orthorhombic strontium beryllium antimonide Sr2BeSb2 (Ibam, orthorhombic); ML-r2SCAN+rVV10; Debye temperature from the mean phonon frequency: 296 K
triclinic BiNbO4 (bismuth niobate) (P-1, triclinic); ML-DFT (r2SCAN); Debye temperature from the mean phonon frequency: 628 K
orthorhombic cesium manganese nickel oxide Cs6MnNi3O14 (Pnma, orthorhombic); ML-r2SCAN+U; Debye temperature from the mean phonon frequency: 594 K
orthorhombic barium samarium sulfide BaSm2S4 (Pnma, orthorhombic); ML-r2SCAN+rVV10; Debye temperature from the mean phonon frequency: 323 K
monoclinic Zn2Ge2Sb3As (C2, monoclinic); ML-r2SCAN+rVV10; Debye temperature from the mean phonon frequency: 287 K
tetragonal sodium palladium fluoride Na2PdF4 (I4/mmm, tetragonal); ML-DFT (r2SCAN); Debye temperature from the mean phonon frequency: 462 K
orthorhombic beryllium gallium aluminum selenide Be3GaAlSe6 (P212121, orthorhombic); ML-DFT (r2SCAN); Debye temperature from the mean phonon frequency: 489 K
orthorhombic Zr6SnBi intermetallic (Amm2, orthorhombic); ML-DFT (r2SCAN); Debye temperature from the mean phonon frequency: 263 K
tetragonal gold silicide Au4Si (I-42m, tetragonal); ML-DFT (r2SCAN); Debye temperature from the mean phonon frequency: 239 K
SrZnGa4O8 (Imm2); ML-DFT (r2SCAN); Debye temperature from the mean phonon frequency: 676 K
orthorhombic strontium holmium zinc oxide Sr5Ho8Zn4O21 (Pmm2, orthorhombic); ML-DFT (r2SCAN); Debye temperature from the mean phonon frequency: 542 K
Zn2Ni3BiSb (Pmmm); ML-DFT (r2SCAN); Debye temperature from the mean phonon frequency: 268 K
rhombohedral Cr2ZnS2O6F6 (R-3, rhombohedral); ML-r2SCAN+rVV10; Debye temperature from the mean phonon frequency: 818 K
rhombohedral scandium manganese oxide Sc2Mn2O7 (R-3m, rhombohedral); ML-r2SCAN+U; Debye temperature from the mean phonon frequency: 767 K
tetragonal H21C18N4Cl3O4 (P42/mmc, tetragonal); ML-DFT (r2SCAN); Debye temperature from the mean phonon frequency: 2139 K
monoclinic Mg2Pr2GeO7 (C2/m, monoclinic); ML-DFT (r2SCAN); Debye temperature from the mean phonon frequency: 687 K